Surrogate-model predictions

| Formula | Symmetry | System | Method | Remark | Distance of the 0/-2 level below the conduction band [eV] |
|---|---|---|---|---|---|
| monoclinic HfO2 | P21/c | barium in place of one hafnium atom next to tellurium on the oxygen site | estimated HSE06 | shallow levels aren't counted | 2.96 |